ML estimates for materials that may not exist (not simulated directly):

With ML-DFT-r2SCAN, we obtain for triclinic Li$_4$RuPbO$_6$ (lithium ruthenium lead oxide) (P-1) a mean phonon frequency of 338 cm-1.